Ca$_{2}$GeTe$_{4}$ (C2/m), N$_{\mathrm{Ge}}$, optimal growth conditions for forming the defect
functional: ML-r²SCAN+rVV10 with HSE06 band edges
remark: further charges may be stable
formation energy with the Fermi level at midgap: 3.07 eV

Ag2SeO4 (Pnma), Se vacancy, in the growth that favours it most
functional: ML-r²SCAN with HSE06 band edges
remark: further charges may be stable
formation energy with the Fermi level at midgap: 4.13 eV

AgBiS2 (P3121), S vacancy, in the growth that favours it most
functional: ML-r²SCAN with HSE06 band edges
remark: further charges may be stable
formation energy with the Fermi level at midgap: 1.04 eV

bismuth gallium oxide (Bi$_{25}$GaO$_{39}$) (P1), H$_{\mathrm{i}}$, optimal growth conditions for forming the defect
functional: ML-r²SCAN with HSE06 band edges
remark: further charges may be stable
formation energy with the Fermi level at midgap: 0.09 eV

InGaAlSb3 (Imm2), Al on Ga's site, in the growth that favours it most
functional: ML-r²SCAN+rVV10 with HSE06 band edges
remark: further charges may be stable
formation energy with the Fermi level at midgap: -0.02 eV

Lu2Sn2O7 (Fd-3m), Sb on Sn's site
functional: an ML model of the study of a defect (r²SCAN, against HSE06's band edges, with one trapped carrier's self-interaction removed)
remark: further charges may be stable
E$_{form}$ (mid-gap Fermi level, growth conditions favoring the defect): -0.87 eV

sodium erbium oxide (NaErO$_{2}$) (C2/c), Pm$_{\mathrm{Na}}$, optimal growth conditions for forming the defect
functional: ML-r²SCAN with HSE06 band edges
remark: further charges may be stable
formation energy with the Fermi level at midgap: -1.16 eV

La$_{2}$SeS$_{2}$ (R3m), Cl$_{\mathrm{Se}}$, optimal growth conditions for forming the defect
functional: ML-r²SCAN+rVV10 with HSE06 band edges
remark: further charges may be stable
formation energy with the Fermi level at midgap: -0.73 eV

Sr$_{3}$Si$_{2}$As$_{4}$ (C2/c), Os$_{\mathrm{As}}$, optimal growth conditions for forming the defect
functional: ML-r²SCAN+rVV10 with HSE06 band edges
remark: further charges may be stable
formation energy with the Fermi level at midgap: 3.26 eV

lutetium yttrium oxide (Lu$_{11}$Y$_{5}$O$_{24}$) (P1), Y$_{\mathrm{i}}$, optimal growth conditions for forming the defect
functional: ML-r²SCAN with HSE06 band edges
remark: further charges may be stable
formation energy with the Fermi level at midgap: -0.07 eV

CaAs$_{2}$O$_{6}$ (P$\bar{3}$1m), F$_{\mathrm{O}}$, optimal growth conditions for forming the defect
functional: ML-r²SCAN with HSE06 band edges
remark: further charges may be stable
formation energy with the Fermi level at midgap: 0.65 eV

tin manganese oxide (Sn$_{3}$MnO$_{8}$) (Immm), Li$_{\mathrm{i}}$
functional: an ML model of the study of a defect (r²SCAN, against HSE06's band edges)
remark: further charges may be stable
E$_{form}$ (mid-gap Fermi level, growth conditions favoring the defect): -0.16 eV

titanite-type CaAlTaO$_{5}$, Ti$_{\mathrm{Ta}}$, optimal growth conditions for forming the defect
functional: ML-r²SCAN with HSE06 band edges
remark: further charges may be stable
formation energy with the Fermi level at midgap: 0.34 eV

sodium holmium antimonide (Na$_{3}$HoSb$_{2}$) (P$\bar{3}$m1), Te$_{\mathrm{Sb}}$, optimal growth conditions for forming the defect
functional: ML-r²SCAN with HSE06 band edges
remark: further charges may be stable
formation energy with the Fermi level at midgap: 0.14 eV

silver cadmium aluminum telluride (AgCd$_{2}$AlTe$_{4}$) (I$\bar{4}$2m), As$_{\mathrm{Te}}$, optimal growth conditions for forming the defect
functional: ML-r²SCAN+rVV10 with HSE06 band edges
remark: further charges may be stable
formation energy with the Fermi level at midgap: 0.69 eV

aluminum tin oxide (Al$_{2}$SnO$_{4}$) (Ama2), K$_{\mathrm{i}}$
functional: an ML model of the study of a defect (r²SCAN, against HSE06's band edges, with one trapped carrier's self-interaction removed)
remark: further charges may be stable
E$_{form}$ (mid-gap Fermi level, growth conditions favoring the defect): 1.42 eV